Neural-network predictions:

When the (010) face of HfP2Se6 in Fdd2 is calculated with ML-r²SCAN, the IP is 6.03 eV.

When SrGa2O4 in I-42d is calculated with ML-r²SCAN, the low-frequency dielectric constant is 9.9.

When Sr2RhH7 in C2/c is calculated with ML-HSE06, the estimated Eg is 3.74 eV.

We ran ML-r2SCAN+rVV10 on Ag3Tl3P2 in R-3m (remark: without LO-TO splitting) and found that its highest phonon wavenumber at q = 0 (without LO–TO splitting) is 316 cm^-1.